Surrogate-model predictions

An extra, interstitial Be atom beside an Al_Cu substitution in cuprite Cu2O was studied in ML-predicted HSE06, where its binding energy (positive if they attract) (Fermi level at the conduction band's bottom) equals -1.46 eV.
A complex of Be at a Hf site and S replacing an O atom in monoclinic HfO2 [P21/c] was studied in surrogate HSE06, where its binding energy for Be_Hf(-2) + S_O(0) → Be_Hf–S_O(-2) equals 1.65 eV.